Approximate values: calculated results with some random noise added.

Approximate r²SCAN predicts the three-dimensional migration energy for vacancy-assisted diffusion of substitutional silicon on cadmium sites in cadmium telluride (neutral) to be 1.51 eV.
As for SnS$_2$/WSe$_2$ bilayer, the E$_c$(SnS$_2$) - E$_c$(WSe$_2$) with approximate r2SCAN+rVV10 with HSE06 band edges comes out at about -1.2 eV.
With approximate r2SCAN+rVV10 with HSE06 band edges, the E$_c$(MgI$_2$) - E$_c$(WSe$_2$) for MgI$_2$/WSe$_2$ bilayer is about 0.68 eV.
Here the pairing energy for Fermi level at the valence band maximum (positive means attraction) for the oxygen–carbon complex (O$_{N}$–C$_{B}$) in zinc-blende boron nitride is given by approximate HSE as -1.23 eV.
The predicted segregation energy ΔE$_{seg}$ vs. bulk for the Se-on-Si substitution with 4 Ti and 1 Si neighbours in the film of the a-Ti$_{0.50}$Si$_{0.50}$-on-Si contact (site 3, sample 10), using approximate r2SCAN (VASP, relaxed), is -2.2 eV.
For the impurity segregation energy (interface minus bulk In$_{0.5}$Ga$_{0.5}$P) for Mg in place of Ga or In at the interface of In0.5Ga0.5P on GaAs(001) (1.56×10¹⁴ per cm²), the approximate HSE value is -0.12 eV.
Evaluating the electron barrier height shift for the tin impurity replacing silicon at film site 1, surrounded by 4 Si atoms, in sample 3 of an amorphous Ti$_{0.33}$Si$_{0.67}$ contact to silicon with approximate r2SCAN (VASP, relaxed, force limit: 0.01, k points: 4, spin orbit: False) gives -0.1 eV.
